Approximate values from a learned model for possibly hypothetical materials

With ML-HSE06, we obtain for trigonal cesium lithium rhodium bromide Cs2LiRhBr6 (P-3m1) an estimated bandgap energy of 2.88 eV.
Calculations on monoclinic strontium calcium vanadium fluoride SrCa2VF8 (P2/m) with ML-r²SCAN+U (remark: without LO-TO splitting) yield a highest phonon wavenumber at q = 0 (without LO–TO splitting) of 450 cm^-1.